{"formula": "Y3S4Ge2Si2", "sg": "Immm", "xc": "ML-r²SCAN", "estimated bandgap energy [eV]": 0.0}